According to ML-r²SCAN+rVV10, Si$_{0.63}$Sr$_{0.24}$B$_{0.13}$O$_{0.865}$N$_{0.553}$ glass (remark: a learned potential made the glass) has a ρ of 3.10 g/cm^3.